Na(110) bonded to Y2SiO5(001) (X2 oxyorthosilicate type); ML-r2SCAN+rVV10 with HSE06 band edges; n-type Schottky barrier: 1.9 eV
Ta2Te11Tl4(001) surface [C2]; ML-r²SCAN; surface energy: 0.1 J m⁻²
BaHfxTi1−xO3 (x = 0.75)/BaZrxTi1−xO3 (x = 0.25) heterojunction, strained to Ba0.5Sr0.5TiO3 (001); an ML model of a dielectric-dependent hybrid + SOC (remark: this method failed a lab check); barrier height for electrons going from BaHf0.75Ti0.25O3 to BaZr0.25Ti0.75O3: -0.8 eV
AlxGa1−xAs (x = 0.875)/AlSb heterojunction, strained to GaAs (110); ML-HSE06 + SOC (remark: this method failed a lab check); barrier height for electrons going from Al0.875Ga0.125As to AlSb: -0.3 eV
O4PdSe [C2/c], H at an interstitial site; ML-r2SCAN with HSE06 band edges (remark: further charges may be stable); ε(-/0) − Ev: 1.7 eV
layered perovskite BaIn2La2O7, Br at the O position, at the allowed chemical potentials that minimize its formation energy; ML-r2SCAN with HSE06 band edges (remark: further charges may be stable); defect formation energy E^f for a mid-gap Fermi level: 1.9 eV
K6NaRb2Sn4Te16U3(20-1) surface [C2/m], from the bulk band edges; ML-HSE06; ionisation energy: 4.3 eV
non-crystalline boron silicon potassium oxide (Si/(B+Si+K) = 0.35, K/(B+Si+K) = 0.25); ML-r²SCAN (remark: a learned potential made the glass); εs: 5.1
CN7Rb [P212121]; ML-HSE06; estimated E_gap: 4.9 eV
Mg(0001) bonded to BaF2(111) (fluorite type); ML-r2SCAN+rVV10 (remark: this method failed a lab check); W_sep: 0.4 J m⁻²
K4Se7TeZn2Zr2 [P212121], absolute temperature 300 K; ML-r2SCAN+rVV10; isotopically pure lattice thermal conductivity: 0.6 W m-1 K-1
Y3Si5/ZnO(000-1); ML-r2SCAN with HSE06 band edges (remark: this method failed a lab check); n-type Schottky barrier: -0.2 eV
amorphous Sn47La28In13Nb12 oxide; ML-r²SCAN (remark: a learned potential made the glass); εs: 18
non-crystalline lanthanum aluminum silicon oxide (Al/(La+Al+Si) = 0.3, Si/(La+Al+Si) = 0.26); an ML model of a learned potential; specific mass: 4.5 g cm⁻³
B2Ba3S6 [C2/c], Tm at the Ba position; ML-r2SCAN with HSE06 band edges (remark: further charges may be stable; 4f levels left out); ε(0/+) − Ev: 2.6 eV
HfO6SnTh [Pna21]; ML-r2SCAN+U; bulk modulus B: 185 GPa
SbTe4Ti [P1]; ML-r2SCAN+rVV10; estimated E_gap: 0.0 eV
Pt(111) bonded to Li3PO4(010) (lithiophosphate type); ML-r2SCAN+rVV10 with HSE06 band edges; n-type Schottky barrier: 5.1 eV
Cu2HgSeSiTe3 [Cm], Cr at the Cu position; ML-HSE06 (remark: further charges may be stable); ε(0/+) − Ev: 0.4 eV
Cu2MgSnTe4 [I-4], interstitial H; an ML model of the study of a defect (r2SCAN, against HSE06's band edges) (remark: further charges may be stable); formation energy of the defect with the Fermi level at mid-gap, under growth conditions that favour it: 1.7 eV
AgGaP2Se6 [Fdd2], Br at the Se position; ML-HSE06 (remark: further charges may be stable); ε(0/+) − Ev: 0.9 eV
Sn(100) bonded to AlN(10−10) (wurtzite type); ML-r2SCAN+rVV10 with HSE06 band edges; n-type Schottky barrier: 2.6 eV
YZn12/Si(110); ML-r²SCAN; interface energy E_int: 0.9 J m⁻²
Y2C/GaAs(001); ML-r2SCAN with HSE06 band edges (remark: this method failed a lab check); n-type Schottky barrier: 0.2 eV
cubic MgSe(100) on top of tetragonal Rb2HgO2(001); ML-r2SCAN+rVV10 (remark: this method failed a lab check); W_sep: 0.2 J m⁻²
non-crystalline BAlSiBaON (15 at.% B, 14.6 at.% Al, 9 at.% Si, 4.3 at.% Ba, 37.7 at.% O and 19.4 at.% N); ML-r2SCAN+rVV10 (remark: a learned potential made the glass); Young's modulus: 93 GPa
CaGeKN7Si3Sr(111) surface [C2/m]; ML-r²SCAN; surface energy: 1.4 J m⁻²
Ni2SnTi(103) surface [P4/mmm]; ML-r²SCAN; surface energy: 1.5 J m⁻²
cubic LiZn(100)/cubic In2O3(100) stack; ML-r2SCAN+rVV10 with HSE06 band edges (remark: this method failed a lab check); n-type Schottky barrier: -0.5 eV
CaN5Zr4 [I4/m]; ML-r²SCAN; bulk modulus B: 232 GPa
BiGa5Ge2 [Cm]; ML-r²SCAN; estimated E_gap: 0.0 eV
B2 TlCl(100) on top of tetragonal ZnGeAs2(100), fit 2; ML-r2SCAN+rVV10 (remark: this method failed a lab check); W_sep: 0.3 J m⁻²